## Au7In2Sc2 (C2/m)
ML-r²SCAN results
E_coh (SOC): 3.93 eV/atom

## VZrO3 (C2/c)
ML-r2SCAN+U results
density of states effective mass of holes: 17.5 m_0